Surrogate-model predictions

3C-SiC, In_C with a neighbouring V_C in the 0 charge state by ML-estimated HSE06 → migration barrier 6.75 eV